Values estimated by a neural network for real and hypothetical materials:

Calculations on Ag3Sb18Se47Te32 glass with ML-r²SCAN+rVV10 (remark: a learned potential made the glass) yield a tensile modulus of 19.9 GPa. Calculations on BaInSiAg2Te4S (No. 4) with ML-r2SCAN yield a B0 of 33.5 GPa. With ML-r2SCAN, we obtain for the Cu6TiMg3CaBa20(21-31) surface (No. 187) a γ_surf of 0.38 J/m^2. With ML-HSE06 on a learned potential's paths, we obtain for oxygen vacancy hopping in ZrBe4Te3O12 (No. 107) (ion charge: -2, path: the easiest) a diffusion barrier of 0.81 eV.